Machine-learning estimates for materials that may not exist (not calculations)

We ran ML-r2SCAN+rVV10 with HSE06 band edges on monolayer SnS on HfSiS (remark: this method failed a lab check) and found that its electron barrier is 1.60 eV. When a-Ge₀.₅Si₀.₅OxNy (N/(N+O) = 0.19) is calculated with ML-r2SCAN+rVV10 (remark: a learned potential made the glass), the density is 3.27 g/cm³. We ran ML-r2SCAN+rVV10 on the CoSi₂(111)/α-In₂Se₃ monolayer (tetrahedral In down) contact and found that its unrelaxed work of separation is 0.31 J/m². When amorphous Si67P28Ni5 oxide is calculated with ML-r2SCAN+rVV10 (remark: a learned potential made the glass), the density is 2.38 g/cm³.